A fitted model's guesses (not simulated directly)

| Crystal | Symmetry | Case | Method | Remark | Result |
|---|---|---|---|---|---|
| AlₓGa₁₋ₓP (x = 0.8125)/InₓGa₁₋ₓP (x = 0.3125) heterostructure, coherently strained to (110)-oriented GaP | - | - | ML-HSE06 + spin-orbit coupling | this method failed a lab check | valence band discontinuity ΔEv (positive if higher in Al₀.₈₁₂₅Ga₀.₁₈₇₅P) -0.68 eV |
| TiN(001) coating on Li₂O(110) (antifluorite structure) | - | - | ML-r²SCAN+rVV10 with HSE06 band edges | - | electron barrier height 2.65 eV |
| Fm-3m Co2FeGa(110) on Pnma LaScO3(111) | - | - | ML-r²SCAN+rVV10 | this method failed a lab check | work of separation 1.40 J/m2 |
| Cu₄TiZr₂Ca₃S₁₀ | #11 | - | ML-r²SCAN, without spin-orbit coupling, averaged at 300 K, over all directions | - | mean hole effective mass mh* 1.37 m_e |
| (100) Sn₂CoGd surface | #11 | - | ML-r²SCAN | - | work function φ 3.53 eV |
| AuSn₄(110) deposited on PbS(100) | - | - | ML-r²SCAN+rVV10 with HSE06 band edges | this method failed a lab check | electron barrier height -0.10 eV |
| (301) La₁₂GeO₂₀ surface | #197 | - | ML-r²SCAN | - | ionization potential (IP) 4.83 eV |
| Al₂₂.₁Si₁₆O₅₅.₈N₆.₂ glass | - | - | ML-r²SCAN+rVV10 | a learned potential made the glass | Young's modulus E 124 GPa |
| Fe₂Sc₂Tm₃ | #139 | - | ML-r²SCAN | - | ħω_p 2.36 eV |
| PbKCl₃ | #62 | - | ML-r²SCAN and r²SCAN+rVV10 | - | ε∞ 3.39 |
| AgGaTiZr₃ | #123 | - | ML-r²SCAN+rVV10 | - | bulk elastic modulus 112 GPa |
| IrMoF6 | R-3 | - | ML-HSE | - | ε∞ 3.16 |
| ZnGa₂Se₄(100) deposited on hexagonal MoTe₂(0001), lattice match 2 | - | - | ML-r²SCAN+rVV10 with HSE06 band edges | - | valence band discontinuity ΔEv (positive if higher in ZnGa₂Se₄) -1.74 eV |
| LaNbO4 | P21/c | (100) surface, from the bulk band edges | ML-r²SCAN | - | ionization potential (IP) 6.39 eV |
| LiGe₃AsTe₅ | #8 | - | ML-r²SCAN | - | ε(0) 99 |
| Mg2Pt2H5 | P4/mmm | - | ML-r²SCAN | - | shear elastic modulus 36.7 GPa |
| La2AuSb4 | P-4m2 | (110) surface | ML-r²SCAN+rVV10 | - | work function φ 4.21 eV |
| Ca0.5Pb0.5HfO3/Ba0.5Pb0.5SnO3 on BaZr0.5Sn0.5O3(001) | - | - | an ML model of a dielectric-dependent hybrid + spin-orbit coupling | this method failed a lab check | conduction band discontinuity ΔEc (positive if higher in Ba₀.₅Pb₀.₅SnO₃) -2.47 eV |
| Ta₀.₉Nd₀.₁O₂.₄/GaN interface | - | - | ML-r²SCAN with hybrid band edges | a learned potential made the glass; this method failed a lab check; 4f levels left out | conduction band offset (Ta₀.₉Nd₀.₁O₂.₄ relative to GaN) 1.36 eV |
| Al₂O₃ with a crystalline NbMnN₂ metal gate | - | - | ML-r²SCAN | a learned potential made the glass; this method failed a lab check | effective work function 3.72 eV |
| amorphous Ge4Te54Si42 | - | - | ML-r²SCAN+rVV10 | a learned potential made the glass | Young's modulus E 23.1 GPa |
| (100) CdSrO₂ surface | #31 | from the bulk band edges | ML-HSE | - | ionization potential (IP) 5.41 eV |
| Cu3Al | P63/mmc | (0001) surface | ML-r²SCAN | - | work function φ 4.90 eV |
| AlSi₄Ni₅PRh₅ | #9 | - | ML-r²SCAN | - | ħω_p 2.71 eV |
| TiCu₂Se₃ | #12 | As_Se defect | ML-r²SCAN with HSE06 band edges | further charges may be stable | (-1/0) CTL above the VBM 0.01 eV |
| (001) CePbTl₂S₄ surface | #10 | - | ML-r²SCAN+rVV10 | - | surface energy 0.32 J/m2 |
| Ni3Ga2Ge | P63/mmc | (10-12) surface | ML-r²SCAN | - | surface energy 1.51 J/m2 |
| Ge-Te-Sb-Sn glass (36 at.% Te, 9 at.% Sb and 3 at.% Sn, balance Ge) | - | - | ML-r²SCAN with HSE06's shift | a learned potential made the glass; this method failed a lab check | estimated Tauc optical gap 0.30 eV |
| PbSi₄Te₄Se | #20 | neutral V_Te defect, Te-rich | ML-r²SCAN | - | E_f 1.80 eV |
| SbNOF₆ | #205 | F_Sb defect | ML-r²SCAN+rVV10 with HSE06 band edges | further charges may be stable | (-1/0) CTL above the VBM 3.02 eV |
| AgZn₃ | #129 | - | ML-r²SCAN | - | room-temperature resistivity 6.0 μΩ-cm |
| rhombohedral LaAlO₃(01-12) deposited on Cu₂HgGeS₄(001) | - | - | ML-r²SCAN+rVV10 with HSE06 band edges | - | valence band discontinuity ΔEv (positive if higher in LaAlO₃) -1.57 eV |